Machine-learning estimates, not calculations

When a BiGaO₃(001)/CaMgC₂O₆(10-14) stack is calculated with ML-estimated r²SCAN+rVV10, the ideal work of separation (W_sep) is 0.64 J/m2.
We ran ML-estimated r²SCAN+rVV10 on a Ni₂In₃(01-11)/MgSb₂O₆(100) stack (remark: this method failed a lab check: work of separation) and found that its ideal work of separation (W_sep) is 1.27 J/m2.
We ran ML-estimated r²SCAN+rVV10 on Pm-3m ScRh3(110) on Fm-3m AgBr(110) (remark: this method failed a lab check: work of separation) and found that its ideal work of separation (W_sep) is 2.04 J/m2.
When a MgPd(111)/NaYS₂(0001) stack is calculated with ML-estimated r²SCAN+rVV10 (remark: this method failed a lab check: work of separation), the ideal work of separation (W_sep) is 0.84 J/m2.
We ran ML-estimated r²SCAN+rVV10 on a NbP(001)/Gd₂BiO₂(001) stack and found that its ideal work of separation (W_sep) is 2.67 J/m2.
We ran ML-estimated r²SCAN+rVV10 on R3m NiS(11-20) on Cmcm Nb2B3(010) and found that its ideal work of separation (W_sep) is 3.31 J/m2.
When a SrNb₄O₆(001)/NbTe₄(100) stack is calculated with ML-estimated r²SCAN+rVV10, the ideal work of separation (W_sep) is 1.18 J/m2.
When a Cu(111)/Zr₃AlN(010) stack is calculated with ML-estimated r²SCAN+rVV10, the ideal work of separation (W_sep) is 3.69 J/m2.
We ran ML-estimated r²SCAN+rVV10 on a TiSi₂(001) [Fddd]/Rb₂Se(111) stack (remark: this method failed a lab check: work of separation) and found that its ideal work of separation (W_sep) is 0.4 J/m2.
We ran ML-estimated r²SCAN+rVV10 on a Pt₂B(10-10)/Hf₂S(0001) stack and found that its ideal work of separation (W_sep) is 5.24 J/m2.
When a Pd₅B₂(100)/K₂Te(111) stack is calculated with ML-estimated r²SCAN+rVV10 (remark: this method failed a lab check: work of separation), the ideal work of separation (W_sep) is 0.93 J/m2.
When a SrS₂(100)/AgAlTe₂(103) stack is calculated with ML-estimated r²SCAN+rVV10, the ideal work of separation (W_sep) is 0.65 J/m2.